crystal, theory, n-SBH [eV]
paratellurite-structured TeO₂(101)–Ru(0001) interface, ML-r2SCAN+rVV10 with HSE06 band edges, 1.83
zircon-structured HfSiO₄(100)–Cr(110) interface, ML-r2SCAN+rVV10 with HSE06 band edges, 2.50
antifluorite-structured Li₂O(110)–Ca(111) interface, ML-r2SCAN+rVV10 with HSE06 band edges, 2.26
scheelite-structured BaWO₄(101)–TiN(001) interface, ML-r2SCAN+rVV10 with HSE06 band edges, 1.13
Ru(0001) on BiOCl(001) (matlockite structure), ML-r2SCAN+rVV10 with HSE06 band edges, -0.06
Ca-terminated orthorhombic perovskite-structured CaTiO₃(010)–W(110) interface, ML-r2SCAN+rVV10 with HSE06 band edges, 0.26
Pd(111) on Ta2O5(110) (B-type pentoxide structure), ML-r2SCAN+rVV10 with HSE06 band edges, 2.46
Ir(111) on Si3N4(10−10) (α-silicon nitride structure), ML-r2SCAN+rVV10 with HSE06 band edges, 4.39